Surrogate-model predictions

zinc-blende GaSb, complex formed by a substitutional nitrogen impurity at the antimony site and a gallium antisite on the antimony site (N_Sb–Ga_Sb); estimated DFT-HSE06 (remark: shallow levels aren't counted); (-2/-1) CTL above the VBM 0.27 eV
monoclinic ZrO2, complex formed by a substitutional molybdenum impurity at the zirconium site and a substitutional arsenic impurity at the oxygen site (Mo_Zr–As_O); ML-DFT-HSE06; pair binding energy (neutral defects, isolated defects minus complex) 1.87 eV
rhombohedral LaAlO3 in R-3c, complex formed by vanadium in an interstitial position and a missing aluminum atom; ML-estimated DFT-HSE06; pair binding energy (v_Al^0 + vanadium_i^+4 ⇌ (v_Al-vanadium_i)^+4, isolated defects minus complex) 2.37 eV
monoclinic HfO2, complex formed by nitrogen in an interstitial position and a substitutional lithium impurity at the hafnium site (N_i–Li_Hf); ML-estimated DFT-HSE06; pair binding energy (E_F = E_v + E_g/2, isolated defects minus complex) 1.7 eV
orthorhombic YF3 in Pnma, germanium hopping between interstitial positions, charge state 0; ML-estimated DFT-r2SCAN; migration barrier 0.72 eV
bixbyite In2O3 in Ia-3, complex formed by a substitutional gallium impurity at the indium site and a substitutional copper impurity at the indium site (Ga_In–Cu_In); ML-predicted DFT-HSE06; pair binding energy (Cu_In^-2 + Ga_In^0 ⇌ (Cu_In-Ga_In)^-2, isolated defects minus complex) -0.02 eV
CaF2 in Fm-3m, C on F's site next to In on Ca's site; ML-DFT-HSE06 (remark: shallow levels aren't counted); (-2/-1) CTL above the VBM 9.03 eV
diamond-cubic Ge in Fd-3m, Bi on Ge's site next to N on Ge's site; ML-DFT-HSE06; pair binding energy (Bi_Ge^+1 + N_Ge^-1 ⇌ (Bi_Ge-N_Ge)^0, isolated defects minus complex) 1.32 eV
zinc-blende CdTe, complex formed by chromium in an interstitial position and a substitutional chlorine impurity at the tellurium site (Cr_i–Cl_Te); ML-estimated DFT-HSE06; pair binding energy (neutral defects, isolated defects minus complex) 0.41 eV
alpha-Al2O3, complex formed by the oxygen self-interstitial and cobalt in an interstitial position (O_i–Co_i); estimated DFT-HSE06; pair binding energy (Co_i^-1 + O_i^-2 ⇌ (Co_i-O_i)^-3, isolated defects minus complex) 0.21 eV
wurtzite GaN in P63mc, complex formed by a substitutional rhenium impurity at the gallium site and a substitutional potassium impurity at the gallium site (Re_Ga–K_Ga); estimated DFT-HSE06 (remark: shallow levels aren't counted); (0/+1) CTL above the VBM 1.39 eV
cubic Sc2O3 in Ia-3, complex formed by a substitutional selenium impurity at the oxygen site and a substitutional arsenic impurity at the oxygen site (Se_O–As_O); ML-estimated DFT-HSE06; pair binding energy (As_O^+2 + Se_O^0 ⇌ (As_O-Se_O)^+2, isolated defects minus complex) 1.33 eV